ML estimates for known or invented materials (not first-principles results).

| Crystal | Theory | Remark | Predicted E$_{Tauc}$ [eV] |
|---|---|---|---|
| amorphous In51Ge25Si13Ga11 oxide | ML-r2SCAN with HSE06's shift | a learned potential made the glass; this method failed a lab check | 2.96 |
| amorphous ScNbO$_{x}$N$_{y}$ (Sc:Nb = 93:7, O:N = 93:7) | ML-r2SCAN with HSE06's shift | a learned potential made the glass; this method failed a lab check | 4.12 |
| amorphous Hf49Ta27Y15Ge9 oxide | ML-r2SCAN with HSE06's shift | a learned potential made the glass; this method failed a lab check | 5.02 |
| amorphous Zr$_{0.22}$Si$_{0.38}$Sb$_{0.4}$ | ML-r2SCAN with HSE06's shift | a learned potential made the glass; this method failed a lab check | 1.32 |
| amorphous Ti$_{0.51}$La$_{0.49}$O$_{1.755}$ | ML-r2SCAN with HSE06's shift | a learned potential made the glass; this method failed a lab check | 4.51 |
| amorphous Sn$_{0.72}$In$_{0.2}$Zr$_{0.08}$O$_{1.9}$ | ML-r2SCAN with HSE06's shift | a learned potential made the glass; this method failed a lab check | 2.46 |
| amorphous Al$_{0.41}$B$_{0.31}$Ge$_{0.15}$Si$_{0.13}$O$_{1.64}$ | ML-r2SCAN with HSE06's shift | a learned potential made the glass; this method failed a lab check | 5.51 |
| amorphous Si$_{0.65}$B$_{0.26}$Ti$_{0.09}$O$_{1.87}$ | ML-r2SCAN with HSE06's shift | a learned potential made the glass; this method failed a lab check | 5.24 |
| amorphous Ta$_{0.45}$Al$_{0.3}$Ti$_{0.19}$Hf$_{0.06}$O$_{2.075}$ | ML-r2SCAN with HSE06's shift | a learned potential made the glass; this method failed a lab check | 4.43 |
| amorphous Bi6Sb15Ga54Se25 | ML-r2SCAN with HSE06's shift | a learned potential made the glass; this method failed a lab check | 0.59 |
| amorphous Hf$_{0.68}$W$_{0.23}$La$_{0.07}$Ta$_{0.02}$O$_{2.205}$ | ML-r2SCAN with HSE06's shift | a learned potential made the glass; this method failed a lab check | 4.21 |
| amorphous Sn$_{0.8}$Si$_{0.11}$Zn$_{0.06}$Nb$_{0.03}$O$_{1.955}$ | ML-r2SCAN with HSE06's shift | a learned potential made the glass; this method failed a lab check | 2.57 |